{"formula": "Sr2TaN3", "sg": "C2/c", "case": "Ti on Ta's site, in the growth that favours it most", "xc": "ML-r2SCAN with HSE06 band edges", "remark": "further charges may be stable", "formation energy with Fermi level in mid gap [eV]": 0.28}
{"formula": "As2Se2O", "sg": "C2/m, No. 12", "case": "selenium vacancy defect, under the most favorable growth conditions for the defect", "xc": "ML-r2SCAN+rVV10 with HSE06 band edges", "remark": "further charges may be stable", "formation energy with Fermi level in mid gap [eV]": 1.06}
{"formula": "Cu2MgSiSe3S", "sg": "Cm, No. 8", "case": "nitrogen atom occupying a sulfur lattice site, under the most favorable growth conditions for the defect", "xc": "ML-r2SCAN with HSE06 band edges", "remark": "further charges may be stable", "formation energy with Fermi level in mid gap [eV]": 1.98}
{"formula": "BeSiN2", "sg": "Pna21", "case": "interstitial H", "xc": "an ML model of the study of a defect (r2SCAN, against HSE06's band edges)", "remark": "further charges may be stable", "defect's formation energy in mid-gap, under the growth that favours it [eV]": 2.81}